Estimates for ideal, clean interfaces

formula	functional	remark	result
hexagonal Co(10-10) grown on tetragonal CuGaS2(110)	ML-predicted r2SCAN+rVV10	this method failed a lab check: work of separation	work per unit area to separate the interface into two free surfaces 1.86 J/m²
P-6m2 MoP(0001) on Pm-3m LaB6(111)	ML-predicted r2SCAN+rVV10	-	work per unit area to separate the interface into two free surfaces 3.6 J/m²
trigonal Co2AlSi2(01-11) grown on face-centered cubic Al(111)	ML-predicted r2SCAN+rVV10	-	work per unit area to separate the interface into two free surfaces 2.4 J/m²
hexagonal YSi2(10-10) grown on oP10-CrB4(101)	ML-predicted r2SCAN+rVV10	-	work per unit area to separate the interface into two free surfaces 2.22 J/m²
cubic KZnF3(100) grown on orthorhombic RbO(011)	ML-predicted r2SCAN+rVV10	-	work per unit area to separate the interface into two free surfaces 0.39 J/m²
Al3Sc(111) coating on La-ended X1 oxyorthosilicate-structured La2SiO5(010)	ML-predicted r2SCAN+rVV10	this method failed a lab check: a work of adhesion's change between two substrates	reversible work per unit area to separate the interface into two free surfaces 1.36 J/m²
Zn(0001) coating on Ta-ended CuAl2-structured Ta2B(001)	ML-predicted r2SCAN+rVV10	this method has passed no lab check, and failed one on pairs that react	reversible work per unit area to separate the interface into two free surfaces 3.12 J/m²
face-centered cubic Th(100) grown on tetragonal CuAl2(110)	ML-predicted r2SCAN+rVV10	-	work per unit area to separate the interface into two free surfaces 2.58 J/m²
rhombohedral PdCoO2(01-12) grown on monoclinic ZrTe3(001)	ML-predicted r2SCAN+rVV10	-	work per unit area to separate the interface into two free surfaces 0.75 J/m²
Sb(0001) coating on rutile-structured OsO2(101)	ML-predicted r2SCAN+rVV10	this method has passed no lab check, and failed one on pairs that react	reversible work per unit area to separate the interface into two free surfaces 0.88 J/m²
cubic NiAl(110) grown on tetragonal BaNb7O9(001)	ML-predicted r2SCAN+rVV10	-	work per unit area to separate the interface into two free surfaces 1.4 J/m²
Nb(110) coating on rock salt-structured NaF(110)	ML-predicted r2SCAN+rVV10	this method failed a lab check: a work of adhesion's change between two substrates	reversible work per unit area to separate the interface into two free surfaces 0.9 J/m²
Pnma Ru2Si(001) on P4/nmm SmSF(001)	ML-predicted r2SCAN+rVV10	this method failed a lab check: work of separation	work per unit area to separate the interface into two free surfaces 1.66 J/m²
I4/mmm NbGa3(101) on Fm-3m Ar(111)	ML-predicted r2SCAN+rVV10	this method failed a lab check: work of separation	work per unit area to separate the interface into two free surfaces 0.17 J/m²
trigonal Sb2Te(0001) grown on body-centered cubic Ta(110)	ML-predicted r2SCAN+rVV10	-	work per unit area to separate the interface into two free surfaces 2.46 J/m²
cubic Mo3Si(100) grown on cubic Cs2TeCl6(100)	ML-predicted r2SCAN+rVV10	this method failed a lab check: work of separation	work per unit area to separate the interface into two free surfaces 0.46 J/m²
tetragonal ZnGa2Te4(100) grown on antiferroelectric PbZrO3(001)	ML-predicted r2SCAN+rVV10	-	work per unit area to separate the interface into two free surfaces 0.38 J/m²
hexagonal WS2(0001) grown on rhombohedral Bi2Se3(0001)	ML-predicted r2SCAN+rVV10	-	work per unit area to separate the interface into two free surfaces 0.27 J/m²
cubic CaO(100) grown on cotunnite-type BaH2(001)	ML-predicted r2SCAN+rVV10	-	work per unit area to separate the interface into two free surfaces 0.66 J/m²
orthorhombic CaZrO3(010) grown on cubic CsPbBr3(110)	ML-predicted r2SCAN+rVV10	-	work per unit area to separate the interface into two free surfaces 0.62 J/m²
cubic BaSe(100) grown on cubic PbTe(110)	ML-predicted r2SCAN+rVV10	-	work per unit area to separate the interface into two free surfaces 0.44 J/m²
Pm-3m TaIr3(100) on Fm-3m LiF(100)	ML-predicted r2SCAN+rVV10	this method failed a lab check: work of separation	work per unit area to separate the interface into two free surfaces 1.01 J/m²
Fm-3m YH2(110) on Fm-3m TiC(100)	ML-predicted r2SCAN+rVV10	-	work per unit area to separate the interface into two free surfaces 1.83 J/m²
I4/mmm VNi3(112) on P-6m2 MoC(10-10)	ML-predicted r2SCAN+rVV10	-	work per unit area to separate the interface into two free surfaces 5.46 J/m²